A fitted model's guesses (not first-principles results):

At the ML-DFT (r2SCAN) level, the V_Hg^× defect in Ag1 Hg3 Nd2 (Fmmm) (Hg-rich limit) shows an energy of formation of 1.33 eV. According to ML-r2SCAN+rVV10, the (221) surface of Y4S7 (P-4b2) has a work function Φ of 4.11 eV. At the ML-r2SCAN+rVV10 level, Sn(100) on a thortveitite-structured Sc2Si2O7(110) substrate (remark: this method failed a lab check) shows an interfacial work of separation of 0.39 J m⁻². According to ML-DFT (r2SCAN), the ScAu/GaP(100) contact has an interfacial energy of -0.08 J m⁻². According to ML-r2SCAN+rVV10 with HSE06 band edges, Pb(001) on an In2O3(11−20) (corundum type) substrate has a Schottky barrier to the conduction band of -0.63 eV. At the ML-DFT (r2SCAN) level, F8 H2 O7 Sc1 Tb7 (I222) shows an E_f of -3.74 eV atom⁻¹. At the ML-DFT (r2SCAN) level, the (01-18) surface of MgZr3Sc4P6Ir11 (R-3m) shows a work function Φ of 4.16 eV. At the ML-hybrid DFT (HSE06) level, Hf1 O9 Rb2 Si3 (P63/m) shows an optical permittivity ε_opt of 2.62.